Machine-learning estimates, not calculations

Zn(0001) on TiSi2(010) (C49 type) was studied in ML-predicted r2SCAN+rVV10 (remark: this method has passed no lab check, and failed one on pairs that react), where its reversible work per unit area to separate the interface into two free surfaces equals 1.68 J/m2.
Fe(110) on sinoite-type Si2N2O(110) was studied in ML-predicted r2SCAN+rVV10 (remark: this method failed its lab check), where its reversible work per unit area to separate the interface into two free surfaces equals 2.47 J/m2.
Within ML-predicted r2SCAN+rVV10, body-centered cubic Li(100) on a cubic SiGe(110) substrate (remark: this method failed a lab check: work of separation) is found to have a work per unit area to separate the interface into two free surfaces of 2.31 J/m2.
Within ML-predicted r2SCAN+rVV10, Im-3m Ir3Ge7(100) on I4/mmm Ca4P2O(001) (remark: this method failed a lab check: work of separation) is found to have a work per unit area to separate the interface into two free surfaces of 1.36 J/m2.